Approximate values from a learned model for materials that may not exist (not first-principles results).

| Compound | Symmetry | Method | Onset of direct absorption at 1 per μm [eV] |
|---|---|---|---|
| Li$_2$MnF$_6$ | R3 | ML-r2SCAN+U shifted to the HSE06 gap | 5.41 |
| ordered In$_{0.5}$Al$_{0.5}$Br$_2$ | Pnma | ML-r2SCAN+rVV10 shifted to the HSE06 gap | 4.40 |
| SrMg2WN4 | Pmn21 | ML-r2SCAN shifted to the HSE06 gap | 4.37 |
| Ra$_2$SiAmO$_6$ | Fm$\bar{3}$m | ML-r2SCAN shifted to the HSE06 gap | 2.46 |
| Cd$_3$BrF$_5$ | Pnn2 | ML-r2SCAN+U shifted to the HSE06 gap | 3.99 |
| C$_{13}$H$_{17}$BrO | P2$_1$ | ML-r2SCAN+rVV10 shifted to the HSE06 gap | 4.85 |
| ordered Ba$_{0.8}$Ca$_{0.2}$ZrO$_3$ | P4/mmm | ML-r2SCAN shifted to the HSE06 gap | 5.05 |
| CdHgH8C16Se4S6 | C2/c | ML-r2SCAN+rVV10 shifted to the HSE06 gap | 2.95 |
| Mg2Ti3O8 | P63mc | ML-r2SCAN shifted to the HSE06 gap | 4.39 |
| Na$_6$ZnGe$_2$ | C2/m | ML-r2SCAN shifted to the HSE06 gap | 0.73 |
| Sr$_2$NpWO$_6$ | C2/m | ML-r2SCAN shifted to the HSE06 gap | 1.58 |
| TlHgICl2 | P21/m | ML-r2SCAN+rVV10 shifted to the HSE06 gap | 3.27 |
| ordered NaPaBi$_2$Te$_{2.4}$Se$_{3.6}$ | R3 | ML-r2SCAN+rVV10 shifted to the HSE06 gap | 1.75 |
| Cu$_6$HfTaTe$_7$I | Cm | ML-r2SCAN+rVV10 shifted to the HSE06 gap | 2.15 |
| RbCe2Br6 | C2 | ML-r2SCAN+rVV10 shifted to the HSE06 gap | 1.10 |
| NaAuI2Cl2 | C2/c | ML-r2SCAN+rVV10 shifted to the HSE06 gap | 1.79 |
| C$_{10}$H$_{11}$NO$_8$Zn | P4/nmm | ML-r2SCAN+rVV10 shifted to the HSE06 gap | 3.81 |
| Hf$_2$TiMnO$_8$ | P$\bar{1}$ | ML-r2SCAN+U shifted to the HSE06 gap | 3.28 |
| Pb$_2$ScNbO$_6$ | Fm$\bar{3}$m | ML-r2SCAN shifted to the HSE06 gap | 3.68 |
| SrCaSe2 | I41/amd | ML-r2SCAN+rVV10 shifted to the HSE06 gap | 3.62 |
| TlGa(SeO$_3$)$_2$ | Pnma | ML-r2SCAN shifted to the HSE06 gap | 4.92 |
| C$_{20}$H$_{24}$As$_2$Br$_2$O$_4$Se$_4$ | P$\bar{1}$ | ML-r2SCAN+rVV10 shifted to the HSE06 gap | 3.16 |
| RbBaMgS$_4$ | P2$_1$/m | ML-r2SCAN+rVV10 shifted to the HSE06 gap | 2.48 |
| Na$_2$LiNi$_3$O$_6$ | P$\bar{1}$ | ML-r2SCAN+U shifted to the HSE06 gap | 2.34 |